According to ML-r2SCAN+rVV10, amorphous silicon boron oxynitride (B/(Si+B) = 0.28, N/(N+O) = 0.47) (remark: a learned potential made the glass) has a density (d) of 2.46 g cm⁻³.

According to ML-r2SCAN+rVV10, a-Ga0.35S0.34Ge0.31 (remark: a learned potential made the glass) has a density (d) of 4.30 g cm⁻³.